A fitted model's guesses (not calculations):

ML-r2SCAN with HSE06 band edges run on LiPSe₂ (space group P1), point defect V_P, defect formation energy minimized over growth conditions (remark: further charges may be stable) finished: formation energy with Fermi level in mid gap = 0.9 eV
ML-r2SCAN with HSE06 band edges run on Cu2ZnSiS4 (space group Pc), P on Si's site, in the growth that favours it most (remark: further charges may be stable) finished: formation energy with Fermi level in mid gap = 1.3 eV
ML-r2SCAN with HSE06 band edges run on IrP2 (space group P21/c), S on P's site, in the growth that favours it most (remark: further charges may be stable) finished: formation energy with Fermi level in mid gap = 0.4 eV
ML-r2SCAN+rVV10 with HSE06 band edges run on SrSn₃S₄ (space group Pm), point defect Hᵢ, defect formation energy minimized over growth conditions (remark: further charges may be stable) finished: formation energy with Fermi level in mid gap = 1.5 eV
ML-r2SCAN with HSE06 band edges run on BaTe₄O₉ (space group C2/c), point defect N_Te, defect formation energy minimized over growth conditions (remark: further charges may be stable) finished: formation energy with Fermi level in mid gap = 3.1 eV
ML-r2SCAN with HSE06 band edges run on NaYP2O7 (space group P21), Li on Na's site, in the growth that favours it most (remark: further charges may be stable) finished: formation energy with Fermi level in mid gap = 0.2 eV
ML-r2SCAN+rVV10 with HSE06 band edges run on Ba₃CaS₄ (space group Cmmm), point defect V_S, defect formation energy minimized over growth conditions (remark: further charges may be stable) finished: formation energy with Fermi level in mid gap = -1.2 eV
ML-r2SCAN with HSE06 band edges run on magnesium silicon nitride (MgSiN₂) (space group Pna2₁), point defect Sb_Si, defect formation energy minimized over growth conditions (remark: further charges may be stable) finished: formation energy with Fermi level in mid gap = 3.5 eV
ML-r2SCAN+rVV10 with HSE06 band edges run on Li₃AcAl₂SeS₅ (space group C2/m), point defect V_Al, defect formation energy minimized over growth conditions (remark: further charges may be stable) finished: formation energy with Fermi level in mid gap = 2.0 eV
ML-r2SCAN with HSE06 band edges run on Cu₂MoO₄ (space group Fddd), molybdenum-site vanadium, defect formation energy minimized over growth conditions (remark: further charges may be stable) finished: formation energy with Fermi level in mid gap = 0.5 eV
ML-r2SCAN with HSE06 band edges run on CaAlTaO5 (space group C2/c), interstitial H, in the growth that favours it most (remark: further charges may be stable) finished: formation energy with Fermi level in mid gap = 0.4 eV
an ML model of the study of a defect (r2SCAN, against HSE06's band edges) run on Y₄InN₅ (space group P4₂mc), point defect La_Y (remark: further charges may be stable) finished: defect's formation energy in mid-gap, under the growth that favours it = 0.3 eV
ML-r2SCAN with HSE06 band edges run on InBi₃S₆ (space group P-1), point defect Cl_S, defect formation energy minimized over growth conditions (remark: further charges may be stable) finished: formation energy with Fermi level in mid gap = -0.2 eV
an ML model of the study of a defect (r2SCAN, against HSE06's band edges, with one trapped carrier's self-interaction removed) run on CdZn₄Se₄S (space group Imm2), point defect Cl_Se (remark: further charges may be stable) finished: defect's formation energy in mid-gap, under the growth that favours it = 0.1 eV
ML-r2SCAN+rVV10 with HSE06 band edges run on CaZn₂S₃ (space group Cc), point defect S_Zn, defect formation energy minimized over growth conditions (remark: further charges may be stable) finished: formation energy with Fermi level in mid gap = 1.8 eV
ML-r2SCAN with HSE06 band edges run on zinc metagermanate (ZnGeO₃) (space group R-3), point defect N_O, defect formation energy minimized over growth conditions (remark: further charges may be stable) finished: formation energy with Fermi level in mid gap = 2.8 eV
ML-r2SCAN with HSE06 band edges run on NaCl-type copper monoxide, point defect Hᵢ, defect formation energy minimized over growth conditions (remark: further charges may be stable) finished: formation energy with Fermi level in mid gap = 1.3 eV
ML-r2SCAN with HSE06 band edges run on MnTi₂O₅ (space group Cmcm), point defect Mnᵢ, defect formation energy minimized over growth conditions (remark: further charges may be stable) finished: formation energy with Fermi level in mid gap = -0.2 eV
ML-r2SCAN with HSE06 band edges run on Ba₄Nb₂TeO₁₂ (space group R3m), point defect N_O, defect formation energy minimized over growth conditions (remark: further charges may be stable) finished: formation energy with Fermi level in mid gap = 4.0 eV
an ML model of the study of a defect (r2SCAN+rVV10, against HSE06's band edges) run on LiAl₂AsS₂ (space group I-4m2), point defect Sn_As (remark: further charges may be stable) finished: defect's formation energy in mid-gap, under the growth that favours it = 1.4 eV
ML-r2SCAN with HSE06 band edges run on Zn₃BeS₄ (space group I-42m), point defect P_S, defect formation energy minimized over growth conditions (remark: further charges may be stable) finished: formation energy with Fermi level in mid gap = 0.6 eV
ML-r2SCAN+rVV10 with HSE06 band edges run on stannous sulfide (SnS) (space group Pnma), point defect Sb_S, defect formation energy minimized over growth conditions (remark: further charges may be stable) finished: formation energy with Fermi level in mid gap = 0.7 eV
ML-r2SCAN+rVV10 with HSE06 band edges run on BaGe2As2 (space group P42mc), O on As's site, in the growth that favours it most (remark: further charges may be stable) finished: formation energy with Fermi level in mid gap = 1.9 eV
ML-r2SCAN with HSE06 band edges run on ZnGeN2 (space group Pna21), In on Ge's site, in the growth that favours it most (remark: further charges may be stable) finished: formation energy with Fermi level in mid gap = 2.2 eV
ML-r2SCAN with HSE06 band edges run on ScTaO4 (space group Pnc2), N on O's site, in the growth that favours it most (remark: further charges may be stable) finished: formation energy with Fermi level in mid gap = 1.7 eV
ML-r2SCAN with HSE06 band edges run on ZrP₂O₅F₄ (space group P2₁/m), point defect V_P, defect formation energy minimized over growth conditions (remark: further charges may be stable) finished: formation energy with Fermi level in mid gap = 6.2 eV
ML-r2SCAN+rVV10 with HSE06 band edges run on gallium sesquitelluride (Ga₂Te₃) (space group Cc), point defect At_Te, defect formation energy minimized over growth conditions (remark: further charges may be stable) finished: formation energy with Fermi level in mid gap = 1.1 eV
ML-r2SCAN+rVV10 with HSE06 band edges run on chalcopyrite zinc tin antimonide, point defect O_Sb, defect formation energy minimized over growth conditions (remark: further charges may be stable) finished: formation energy with Fermi level in mid gap = 2.0 eV
ML-r2SCAN with HSE06 band edges run on Sr3Ta6Si4O26 (space group P-62m), Ce on Sr's site, in the growth that favours it most (remark: further charges may be stable) finished: formation energy with Fermi level in mid gap = -1.3 eV
ML-r2SCAN+rVV10 with HSE06 band edges run on CsMg₂InTe₄ (space group I-42m), point defect Mg_In, defect formation energy minimized over growth conditions (remark: further charges may be stable) finished: formation energy with Fermi level in mid gap = 0.1 eV
ML-r2SCAN+rVV10 with HSE06 band edges run on silicon monophosphide (SiP) (space group Cmc2₁), point defect Hᵢ, defect formation energy minimized over growth conditions (remark: further charges may be stable) finished: formation energy with Fermi level in mid gap = 1.5 eV
ML-r2SCAN+rVV10 with HSE06 band edges run on KAuSe (space group Cmcm), point defect Cl_Se, defect formation energy minimized over growth conditions (remark: further charges may be stable) finished: formation energy with Fermi level in mid gap = 2.2 eV